Surrogate-model predictions

estimated HSE06 run on monoclinic ZrO2 (space group P21/c), 1NN complex of P on the O sublattice with the F-on-O substitution (remark: shallow levels aren't counted) finished: +3/+2 charge-state transition energy above the VBM = 2.31 eV
surrogate HSE06 run on A-type La2O3, Ga on La's site next to Zr on La's site finished: energy gain upon Ga_La(-2) + Zr_La(+1) → Ga_La–Zr_La(-1) = 0.49 eV
estimated HSE06 run on α-Al2O3, H atom at an interstitial site beside substitutional Re on the Al sublattice (remark: shallow levels aren't counted) finished: thermodynamic charge transition level (-2/-3) from the valence band = 8.06 eV
surrogate HSE06 run on Hf0.5Zr0.5O2 in hafnia's polar orthorhombic form, with Hf and Zr in alternate (001) planes, Be_Zr-Ta_Hf complex finished: binding energy (positive if they attract) (Be_Zr(-2) + Ta_Hf(0) → Be_Zr–Ta_Hf(-2)) = 0.21 eV
ML-HSE06 run on 4H-SiC (space group P63mc), complex of the Ti-on-Si substitution and one La atom in place of a host C atom at nearest-neighbour separation finished: complex binding energy, La_C(+2) + Ti_Si(0) → La_C–Ti_Si(+2) = 1.2 eV
surrogate HSE06 run on diamond cubic Si, P atom occupying a Si site paired with Ti replacing a Si atom finished: binding energy of the +1 complex = 0.31 eV
ML-HSE06 run on C (space group Fd-3m), O on C's site next to interstitial Cu finished: binding energy (attraction positive) for O_C(-1) + Cu_i(0) → O_C–Cu_i(-1) = 4.29 eV
ML-predicted r2SCAN run on Sc2O3 (space group Ia-3), diffusing Hf interstitials in charge state +2, bixbyite finished: migration barrier = 2.29 eV
ML-estimated HSE06 run on monoclinic HfO2, arsenic atom occupying a hafnium site paired with substitutional fluorine on the oxygen sublattice (remark: shallow levels aren't counted) finished: transition level for -2/-4 relative to the VBM = 5.41 eV
surrogate HSE06 run on 2H-AlN, substitutional Zn on the Al sublattice paired with a N interstitial (remark: shallow levels aren't counted) finished: E(-2/-4) − E_VBM = 5.42 eV
ML-predicted HSE06 run on bixbyite In2O3, Al on In's site next to Cd on In's site (remark: shallow levels aren't counted) finished: energy of the +1/0 transition below the conduction band bottom = 2.09 eV
ML-HSE06 run on rock-salt MgO, interstitial Ni next to interstitial Ni (remark: shallow levels aren't counted) finished: CBM-referenced depth of ε(+2/+1) = 2.98 eV
ML-estimated HSE06 run on cubic BN, Ge on the B sublattice next to the Nb-on-B substitution (remark: shallow levels aren't counted) finished: thermodynamic charge transition level (+1/0) from the valence band = 4.47 eV
ML-predicted HSE06 run on wurtzite GaN, Li on the Ga site paired with a N atom at an interstitial site finished: binding energy, neutral complex from neutral partners = 4.07 eV
ML-predicted HSE06 run on zinc-blende ZnSe, substitutional Ta on the Zn site in the first coordination shell of a vacancy left by a missing Se atom (remark: shallow levels aren't counted) finished: ε(+1/-1) − E_V = 1.75 eV
ML-estimated HSE06 run on beta-Ga2O3 (space group C2/m), Fe on Ga's site next to Mo on Ga's site finished: complex binding energy with E_F at the conduction band's bottom = 0.05 eV